Estimates for ideal, clean interfaces

| Crystal | Theory | Remark | Interfacial work of separation [J/m²] |
|---|---|---|---|
| film of ZrTe(10-11) on Ca₂Si(011) | ML-predicted r²SCAN+rVV10 | this method failed a lab check: work of separation | 1.43 |
| film of Mo(100) on YB₁₂(110) | ML-predicted r²SCAN+rVV10 | - | 5.11 |
| film of Y₃Ge₅(001) on SrTiO₃(100) | ML-predicted r²SCAN+rVV10 | this method failed a lab check: work of separation | 1.13 |
| film of ThSe₂(001) on MgB₄(100) | ML-predicted r²SCAN+rVV10 | - | 1.45 |
| film of Mg₂Sn(110) on InP(110) | ML-predicted r²SCAN+rVV10 | - | 0.89 |
| film of SrSn(001) on GaSb(100) | ML-predicted r²SCAN+rVV10 | this method failed a lab check: work of separation | 1.09 |
| film of Ni₃S₂(10-11) on cubic TaN(100) | ML-predicted r²SCAN+rVV10 | - | 1.81 |
| film of Cu₃Sn(100) on Ag(110) | ML-predicted r²SCAN+rVV10 | - | 1.99 |
| film of NdMg₂(110) on RbHoO₂(0001) | ML-predicted r²SCAN+rVV10 | this method failed a lab check: work of separation | 0.26 |
| I4/mcm Ta2Si(101) on I41md NbP(101) | ML-predicted r²SCAN+rVV10 | - | 3.78 |
| film of NbAs₂(20-1) on RbHoSe₂(11-20) | ML-predicted r²SCAN+rVV10 | this method failed a lab check: work of separation | 0.77 |
| film of Rb₂SnCl₆(110) on Cu₂SiS₃(010) | ML-predicted r²SCAN+rVV10 | - | 0.44 |
| film of TiAl₃(001) on Ag₃Sn(001) | ML-predicted r²SCAN+rVV10 | - | 2.29 |
| film of YB₁₂(110) on CaBr₂(110) | ML-predicted r²SCAN+rVV10 | this method failed a lab check: work of separation | 0.55 |
| film of PrCd(100) on NdS(100) | ML-predicted r²SCAN+rVV10 | - | 1.17 |
| film of CaAg(001) on Sb₂Te₂Se(0001) | ML-predicted r²SCAN+rVV10 | this method failed a lab check: work of separation | 1.35 |
| film of ScRh₃(100) on CoSi(100) | ML-predicted r²SCAN+rVV10 | - | 4.36 |
| P4/nmm HfSiS(001) on Fm-3m TaN(100) | ML-predicted r²SCAN+rVV10 | - | 1.24 |
| Pnnm CaBr2(010) on F-43m SiGe(110) | ML-predicted r²SCAN+rVV10 | - | 0.63 |
| film of Ti₅Te₄(110) on Ta₂C(01-11) | ML-predicted r²SCAN+rVV10 | - | 1.81 |
| Fm-3m Cu(111) on Pa-3 RuSe2(100) | ML-predicted r²SCAN+rVV10 | this method failed a lab check: work of separation | 1.78 |
| film of InGaO₃(0001) on WS₂(0001) | ML-predicted r²SCAN+rVV10 | - | 0.24 |
| I4/mcm CoSn2(100) on Pnma Cr3C(001) | ML-predicted r²SCAN+rVV10 | - | 3.57 |
| P42/nmc ZrO2(101) on P-3m1 Ge2As2Te5(0001) | ML-predicted r²SCAN+rVV10 | - | 0.33 |
| film of KCl(100) on MgF₂(100) | ML-predicted r²SCAN+rVV10 | - | 0.27 |
| film of LaRu₂(110) on NdPt₂(110) | ML-predicted r²SCAN+rVV10 | - | 4 |
| film of YSi(010) on Ni₂Ge(100) | ML-predicted r²SCAN+rVV10 | - | 3.05 |
| film of V₂B₃(111) on Mo(100) | ML-predicted r²SCAN+rVV10 | - | 4.7 |
| film of SmRh(111) on OsP₂(010) | ML-predicted r²SCAN+rVV10 | this method failed a lab check: work of separation | 3.18 |
| Im-3m W(100) on P4/mbm Hf3Si2(100) | ML-predicted r²SCAN+rVV10 | - | 5.12 |
| film of WC(10-10) on FeP₂(101) | ML-predicted r²SCAN+rVV10 | this method failed a lab check: work of separation | 3.49 |
| Im-3m K(100) on P4/mmm CoPt(101) | ML-predicted r²SCAN+rVV10 | - | 1.49 |